Estimates, from a fitted model

For each compound: ML-estimated Vickers hardness [HV]; ML-estimated characteristic Debye temperature [K]; ML-estimated thermal conductivity [W/(m K)]
HfGe₅Sn₂: 350 269 15.9
P-6m2 MoCoC2: 1700 628 30.4
C2/m SbF5: 150 230 2.58
Pd₀.₉₆W₀.₀₄: 110 276 42.3
Pb₄Ti₃Na₂O₁₂: 420 293 1.30
GdB₄H: 1600 641 20.1
MnAsCu₂: 240 255 9.5
CuCoTi: 500 404 23.4
Cu₁.₉₇Zn₀.₉₈Pb₀.₀₉Si₀.₉₃Se₃.₆₈S₀.₃₂: 310 264 1.25
Zn₃Se₂F₂: 250 268 1.79
Ti₂.₉₅Hf₀.₀₅GeC₂: 270 715 33.8
La₂.₂Ho₀.₈NbO₇: 689 415 0.91
Co₁₂CaB₆: 1500 552 18.6
AlKGe₂O₆: 900 496 3.65
InBa6Ge6: 270 199 0.70
CdSb2O4: 290 224 1.82
Fe₃Cr₃VMn₃: 730 449 8.2
Zn₇Au₄: 310 234 70
GaMo₂B₂: 1100 579 25.5
NiAl₄ (Aea2, No. 41): 582 489 39.0
Ti₀.₉Ga₀.₁: 480 406 7.4
Fe2SnB2: 800 485 12.6
B₂Ru₃: 1400 509 24.2
Cr₄P₃: 1000 526 5.8
AgMgAsS₃: 170 244 0.64
WNbTaFeLi: 762 326 19.8
CrNiPt: 300 376 27.4
In₀.₅Al₀.₅P₁₂N₂: 540 368 5.2
europium(II) bromide (EuBr₂): 69 162 1.02
EuTiCuSe3: 260 225 0.93
Fe₀.₁Be₀.₉Cd₄Se₅: 150 202 2.12
DyAgS3Sn: 170 229 0.67